Approximate values from a learned model for known or invented materials (not first-principles results):

Formula, Symmetry, System, Theory, Remark, Result
hexagonal Mo14Cs4O21, #174, -, ML-PBEsol, -, incompressibility 99 GPa
Ta3V7Si6, P4/nbm, -, ML-r2SCAN, -, ΔH_f -0.60 eV per atom
Cu3PSe2S2, Pmn21, "neutral Cu vacancy, Cu-rich", ML-r2SCAN, -, formation energy E_f 0.05 eV
HfMnAl2, P4/mmm, -, ML-r2SCAN, -, ΔH_f -0.36 eV per atom
largely disordered Al3Hf electrode on a-Al2O3, -, -, ML-r2SCAN, a learned potential made the glass; this method failed a lab check, effective workfunction Φ_eff 3.63 eV
orthorhombic Ge2Cu3As, #65, -, ML-r2SCAN, -, plasma frequency 6.72 eV
monoclinic GaMgF5, #15, -, ML-HSE06, -, estimated electronic band gap 8.23 eV
hexagonal AlN(10-10)/rhombohedral RbSmS2(10-11) heterostructure, -, -, ML-r2SCAN+rVV10 with HSE06 band edges, 4f levels left out, valence-band offset (AlN minus RbSmS2) -0.53 eV
MgMnPd6, Fm-3m, "Pd and Mn on each other's sites, charge: 0", ML-r2SCAN, -, site-exchange energy for two neighboring atoms 0.12 eV
monoclinic VTi3HfGeSb2, #12, (201) surface plane, ML-RPBE, -, hydrogen adsorption energy calculated with the RPBE functional -1.03 eV
MgZn3Te4, P-1, -, ML-r2SCAN+rVV10, -, ΔH_f -0.62 eV per atom
monoclinic Sc5Sb5P4S9, #14, -, ML-HSE06, -, estimated electronic band gap 1.08 eV
Sr4HfSiO8, Cmmm, (011) surface, ML-r2SCAN, -, ionization energy 4.44 eV
GaFeCo2Rh2O8, P4122, -, ML-r2SCAN+U and HSE06, -, clamped-ion dielectric permittivity ε(∞) 5.53
"interface of Al0.9375In0.0625As0.625P0.375 with AlAs1−xPx (x = 0.25), (001) orientation, at the in-plane lattice constant of In0.0625Al0.9375P", -, -, ML-HSE06+SOC, this method failed a lab check, valence-band offset (Al0.9375In0.0625As0.625P0.375 minus AlAs0.75P0.25) -0.01 eV
"amorphous tin gallium tantalum oxide (Ga/(Sn+Ga+Ta) = 0.34, Ta/(Sn+Ga+Ta) = 0.03)", -, -, ML-r2SCAN+rVV10, a learned potential made the glass, Young's modulus E 130 GPa